Estimated by a model fitted to DFT

crystal  space group  case  method  remark  result
diamond  -  Cl at an interstitial site and one Mn atom in an interstitial position side by side  ML-predicted HSE06  shallow levels aren't counted  energy of the +3/+2 transition above the valence band top 0.02 eV
beta-SiC  -  substitutional Sb on the C sublattice next to an extra, interstitial Mn atom  ML-estimated HSE06  -  binding energy (positive if they attract) (Fermi level at the valence band's top) -0.98 eV
monoclinic ZrO2  -  nearest-neighbor pair of sulfur replacing an oxygen atom and indium in place of one zirconium atom  estimated HSE06  -  neutral binding energy 1.62 eV
α-quartz SiO2  P3221  Sn_Si substitutional defect in the first coordination shell of Be on the Si sublattice  ML-HSE06  -  binding energy associated with Be_Si(0) + Sn_Si(0) → Be_Si–Sn_Si(0) 0.82 eV
wurtzite ZnO  P63mc  S on O's site next to interstitial vanadium (V, which isn't a vacancy)  surrogate hybrid DFT (HSE06)  -  pair binding energy (neutral pair from neutral constituents, isolated defects minus complex) 0.1 eV
wurtzite GaN  -  complex of Cd substituting for Ga and Cu substituting for Ga  ML-predicted HSE06  shallow levels aren't counted  ε(-1/-2) measured down from the conduction band edge 2.03 eV
rock-salt MgO  -  Li_Mg-Co_i complex  estimated HSE06  -  neutral binding energy 5.89 eV
hexagonal La2O3  -  C on O's site next to C on O's site  ML-estimated HSE06  shallow levels aren't counted  location of ε(-2/-4) above the valence band edge 4.7 eV